{"compound": "MgRh/amorphous HfSiO4", "method": "ML-DFT (r2SCAN)", "remark": "a learned potential made the glass; this method failed a lab check", "Φm,eff [eV]": 3.87}
{"compound": "GaN", "space_group": "P63mc", "system": "C on N's site, in the growth that favours it most", "method": "ML-r²SCAN with HSE06 band edges", "remark": "further charges may be stable", "defect formation energy with EF halfway between the VBM and CBM [eV]": 1.94}
{"compound": "R-3m Ge4As2Te7(0001) on Cmcm La3TaO7(001), fit 2", "method": "ML-r²SCAN+rVV10 with HSE06 band edges", "valence-band edge of Ge4As2Te7 above that of La3TaO7 [eV]": 1.82}
{"compound": "In5TaTi6", "space_group": "Cmmm", "method": "ML-DFT (r2SCAN)", "ΔHf [eV per atom]": -0.20}
{"compound": "AlBi6MnO24Sc4", "space_group": "C2", "method": "ML-hybrid DFT (HSE06)", "estimated bandgap energy [eV]": 1.39}
{"compound": "Ca3S2Se", "space_group": "Immm", "method": "ML-r²SCAN+rVV10", "ΔHf [eV per atom]": -2.43}
{"compound": "GaPrTe2", "space_group": "P21/m", "method": "ML-r²SCAN+rVV10", "isotopically pure average lattice thermal conductivity at 300 K (r2SCAN, BTE) [W m⁻¹ K⁻¹]": 1.13}
{"compound": "cubic SrTiO3(100) on top of cubic CsF(100)", "method": "ML-r²SCAN+rVV10", "remark": "this method failed a lab check", "interfacial work of separation [J/m²]": 1.49}
{"compound": "Mg2InGa6", "space_group": "Immm", "system": "(001) surface", "method": "ML-DFT (r2SCAN)", "specific surface energy [J/m²]": 0.68}
{"compound": "SrMnTeO6", "space_group": "C2/c", "method": "ML-r²SCAN+U", "remark": "without LO-TO splitting", "highest Γ-point phonon frequency [cm⁻¹]": 703}
{"compound": "amorphous Si69Fe31 oxide", "method": "ML-r²SCAN with HSE06's shift", "remark": "a learned potential made the glass; this method failed a lab check", "estimated Eg (Tauc) [eV]": 4.78}
{"compound": "monolayer BiOI on TiS2", "method": "ML-r²SCAN+rVV10", "energy per unit area to separate the interface into unrelaxed slabs [J/m²]": 0.23}